Estimates, from a fitted model

Columns: ML-estimated optical dielectric constant; ML-estimated formation enthalpy [eV/at.]; ML-estimated atomic volume [Å^3]; ML-estimated polycrystalline bulk modulus [gigapascals]; ML-estimated bandgap [eV]
Te3Cl7 is 4.7 -0.55 30.1 13.4 2.50
BiTbO3 is 5.1 -2.53 15.25 91 2.84
BaCa2As2 is 6.6 -1.35 32.5 35.5 1.86
Te0.32Se0.68 is 14 -0.03 28.1 18.9 1.21
CaCr2S8Se is 6.9 -0.82 21.4 30.5 1.25
Cd0.96Zn0.04O is 5.2 -1.34 12.94 147 2.53
Al2SiCaS6 is 4.8 -1.43 21.2 44.7 3.88
CsCr4F15 is 2.5 -2.85 14.14 21.6 2.49
B5Cl4 is 3.7 -0.66 17.72 18.0 3.48
PFeSe5 is 8 -0.21 25.0 23.2 1.29
Sn2.6Pb0.4N4 is 7.2 0.05 13.07 169 1.49
Ge2Sb2Se4S is 18 -0.31 24.9 39.6 1.06
Ba8Zr2S13 is 5.4 -2.24 28.4 45.5 2.21
Yb2NiS4 is 8 -1.63 19.76 74 1.20
Al2NiS5 is 7.0 -1.02 17.96 54 1.32
Gd3TmN4 is 10 -1.83 15.06 167 1.31
SrCrF5 is 2.2 -3.53 14.09 58 4.07
CsBr7Ru2 is 4.6 -0.80 30.4 12.9 1.39
Ni2Ag2B12O21 is 3.0 -2.33 9.18 154 3.73
Na0.25Li0.75N1.2 (Fm-3m) is 4.2 -0.25 11.10 37.3 2.14
IF3 (Pnma, #62) is 2.9 -1.32 17.36 13.1 3.22
Ce2B2O5S2 is 3.8 -2.94 15.13 84 3.08
TlAlS2 is 6.0 -1.02 24.1 33.2 2.74
Cs2ZnPNO3 is 3.0 -1.91 18.52 40.9 4.69